Estimates from a network trained on simulations for possibly hypothetical materials

When Fr4ICl3 (I4/mmm, No. 139) is calculated with ML-r2SCAN+rVV10 shifted to the HSE06 gap, the direct absorption edge (α = 10 μm⁻¹) is 5.85 eV.